MoN/Ge (100) Schottky contact
functional: ML-r2SCAN with HSE06 band edges
remark: this method failed a lab check
ΦBn: 0.66 eV

Zr3Nb4C8 (space group Cm)
functional: ML-r2SCAN
rigidity modulus: 178 GPa

BaMn(CrO3)2 (space group P21/c)
functional: ML-HSE06
clamped-ion dielectric permittivity ε(∞): 4.59

glassy Si0.9Sc0.1O1.95
functional: ML-r2SCAN
remark: a learned potential made the glass
per-atom formation energy: -2.97 eV per atom

amorphous Al46Si33B21 oxide
functional: ML-r2SCAN+rVV10
remark: a learned potential made the glass
mass density (ρ): 2.48 g cm⁻³

ScRu2GeAs (space group I4mm)
functional: ML-r2SCAN
rigidity modulus: 75 GPa

sulfur in copper at 700 K
functional: ML-r2SCAN
grain-boundary segregation free energy ΔG_seg: -0.96 eV

(110) MgAl4SiAs6 surface (space group P-421m)
functional: ML-r2SCAN
surface energy per unit area: 0.79 J/m²

(CH6N3)(AlF4) (space group R3m)
functional: ML-r2SCAN+rVV10
remark: without LO-TO splitting
highest-frequency Γ mode without LO–TO splitting: 3606 1/cm

CuSe2/BAs (110) Schottky contact
functional: ML-r2SCAN with HSE06 band edges
remark: this method failed a lab check
ΦBn: 1.29 eV

Fe3Ag21Pt5Rh3 (space group I-4m2)
functional: ML-r2SCAN
incompressibility: 138 GPa

TaS2/InAlAs2 (001) Schottky contact
functional: ML-r2SCAN with HSE06 band edges
remark: this method failed a lab check
ΦBn: 0.63 eV

LaSc0.5Lu0.5O3/Ca0.5Pb0.5Hf0.25Ge0.75O3 on a (001) NdScO3 substrate
functional: an ML model of a dielectric-dependent hybrid+SOC
remark: this method failed a lab check
barrier height for holes going from the first layer to the second layer: -0.59 eV

WPd12Au3 (space group P4/mmm)
functional: ML-r2SCAN
ωp: 3.57 eV

glassy In0.12As0.29Se0.59
functional: ML-r2SCAN+rVV10
remark: a learned potential made the glass
modulus of elasticity: 19.9 GPa

monolayer MoSi2N4 on TaC(100)
functional: ML-r2SCAN+rVV10 with HSE06 band edges
remark: this method failed a lab check
ΦBn: 0.01 eV

VZnCrNiS6 (space group P63), P on S's site
functional: an ML model of the study of a defect (r2SCAN, against HSE06's band edges, with one trapped carrier's self-interaction removed)
remark: further charges may be stable
ΔEf of the defect at midgap under optimal growth conditions for its formation: 1.70 eV

Zr2CoAuN (space group P4/mmm)
functional: ML-r2SCAN
rigidity modulus: 87 GPa

glassy Ge0.79Te0.06Se0.15
functional: ML-r2SCAN+D3
remark: a learned potential made the glass
per-atom formation energy: -0.03 eV per atom

amorphous C95H5 at 2.359 g/cm³
functional: ML-r2SCAN+rVV10
remark: a learned potential made the glass
energy of formation ΔEf: 0.55 eV per atom

Y18AlIn3Ga5Rh15 (space group I-4m2)
functional: ML-r2SCAN
predicted band gap: 0.00 eV

film of Cr (110) on ZnF2 (100) (rutile structure)
functional: ML-r2SCAN+rVV10 with HSE06 band edges
ΦBn: 1.39 eV

HgSnS (space group Cmcm)
functional: ML-r2SCAN+rVV10
enthalpy of formation: -0.23 eV per atom

CdInPS (space group Pmn21)
functional: ML-r2SCAN+rVV10
electron effective mass: 0.114 m_e

LaSc3O6 (space group Pc)
functional: ML-r2SCAN
hole mass: 3.3 m_e

Nb(110) on Mo-ended Mo2B(001) (CuAl2 structure)
functional: ML-r2SCAN+rVV10
remark: this method failed a lab check
separation work: 5.06 J/m²

K3Na2PuF9 (space group P-3m1)
functional: ML-HSE06
predicted band gap: 3.74 eV

KCa(SeO4)2 (space group C2/c)
functional: ML-r2SCAN+U
electron effective mass: 11.6 m_e

film of Ni (001) on Ca-terminated CaTiO3 (010) (orthorhombic perovskite structure)
functional: ML-r2SCAN+rVV10
remark: this method failed a lab check
separation work: 1.40 J/m²

CdGeAs2 (110) [I-42d] grown on Ag3PO4 (110) [P-43n]
functional: ML-r2SCAN+rVV10
remark: this method failed a lab check
ideal work of separation (W_sep): 1.16 J/m²

YNbF6 (space group P42/mcm)
functional: ML-r2SCAN
predicted band gap: 0.80 eV

SnO (001) [P4/nmm] contacted by Ta5Ge3 (101) [I4/mcm]
functional: ML-r2SCAN+rVV10 with HSE06 band edges
remark: this method failed a lab check
ΦBn: -0.11 eV